SmGaO$_3$ (#167) was studied in ML-r²SCAN, where its vibrational Helmholtz energy A$_{vib}$ at 1000 K equals -241 meV atom⁻¹.